# Estimates from a network trained on simulations for real and hypothetical materials

compound; symmetry; theory; interband ε2 (0.75 eV)
Zn₃Bi; Pmmn; ML-DFT (r2SCAN); 67
MgLiAuIn; F-43m; ML-DFT (r2SCAN); 18
Y4GeTe2Se; P2/m; ML-r2SCAN+rVV10; 6
Zr2TiNi2As2P2; Pmmn; ML-DFT (r2SCAN); 43
YTiAu₂; P4/mmm; ML-DFT (r2SCAN); 46
Zr₄CuAl; I422; ML-DFT (r2SCAN); 73
ThZr₂Si₄Pt₂; Pnnm; ML-DFT (r2SCAN); 37
LaInAu6; P4/mmm; ML-DFT (r2SCAN); 56
Mg4Zn4Si3Ge; P-1; ML-DFT (r2SCAN); 12
SbAgAsO; P4/nmm; ML-DFT (r2SCAN); 16
Sn₂TeS; R-3m; ML-r2SCAN+rVV10; 13
Ca₂Be₃Al₂Ni₃Ge₅; P-4m2; ML-DFT (r2SCAN); 27
CaSi₃; R-3m; ML-DFT (r2SCAN); 51
TmSb; P6₃/mmc; ML-DFT (r2SCAN); 3.5
Zr₅Mn₄Zn; Amm2; ML-DFT (r2SCAN); 56
La₂NiCuIn₄; Amm2; ML-DFT (r2SCAN); 37
W₂Ru₃Fe; P4₂/mmc; ML-DFT (r2SCAN); 60
YIrAl4; Cmcm; ML-DFT (r2SCAN); 47
Mn₃Pd₄Cu; Fmmm; ML-DFT (r2SCAN); 25
Ca₂Ir₃PtGa₄; P-4m2; ML-DFT (r2SCAN); 48
Ir₂PdGe; P4/mbm; ML-DFT (r2SCAN); 50
Fe₃Zn₇Ge₄; P-3; ML-DFT (r2SCAN); 32
CuSn₃Te₄; P4/mmm; ML-r2SCAN+rVV10; 20
YMg₂Ni₂; P4/mmm; ML-DFT (r2SCAN); 40
Y₂Pd₂Ge₃; Cmcm; ML-DFT (r2SCAN); 25
Zn2NiCu3; R-3m; ML-DFT (r2SCAN); 39
SrZnSb₂; I4/mmm; ML-r2SCAN+rVV10; 10
ThPd2Au3N3; P4mm; ML-DFT (r2SCAN); 16
CrPd₆Au₅; P2/m; ML-DFT (r2SCAN); 59
TaNbZn₂B₂; Amm2; ML-DFT (r2SCAN); 31
Sc3TaRu4; I4/mmm; ML-DFT (r2SCAN); 12
ThSiNi₂Os; P6₃/mmc; ML-DFT (r2SCAN); 43